Calculated results with some random noise added

Compound  Symmetry  System  Theory  E(+1/-1) − E_VBM [eV]
ZrSiO4  I41/amd  one La atom in place of a host Zr atom with a vacancy on the O sublattice as its nearest neighbour  approximate HSE06  3.79